{"formula": "Cd0.4375Mg0.5625S0.8125Te0.1875/In0.5Ga0.5As0.8125P0.1875 on In0.4375Ga0.5625As(001)", "xc": "ML-HSE06 with spin–orbit coupling", "remark": "this method failed a lab check", "hole barrier from the first layer into the second [eV]": -1.06}
{"formula": "ML SnO/Nb (110) interface", "xc": "ML-r²SCAN+rVV10 with HSE06 band edges", "remark": "this method failed a lab check", "electron barrier [eV]": 1.61}
{"formula": "titanium vanadium fluoride TiVF5", "sg": "C2/c, #15", "xc": "ML-r²SCAN+U", "electron effective mass [m_e]": 6.2}
{"formula": "lithium barium protactinium oxide LiBaPaO4", "sg": "Imma, #74", "xc": "ML-r²SCAN+U", "hole mass [m_e]": 2.16}
{"formula": "Zn0.375Cd0.3125Mg0.3125Se/Ga0.25Al0.75As heterojunction grown on AlAs0.875P0.125(001)", "xc": "ML-HSE06 with spin–orbit coupling", "remark": "this method failed a lab check", "electron barrier from the first layer into the second [eV]": 0.48}
{"formula": "intermetallic La9Ta2Ru3(110) surface", "sg": "P-4b2, #117", "xc": "ML-r2SCAN meta-GGA", "work function [eV]": 2.65}
{"formula": "Sc3SiB5", "sg": "R32, #155", "xc": "ML-r²SCAN+rVV10", "predicted band gap [eV]": 0.00}
{"formula": "lithium magnesium rhenium arsenide LiMg2ReAs4", "sg": "P213, #198", "case": "gadolinium substitutional on magnesium (Gd_Mg)", "xc": "ML-r²SCAN with HSE06 band edges", "remark": "further charges may be stable; 4f levels left out", "transition level above valence band (+1/0) [eV]": 1.39}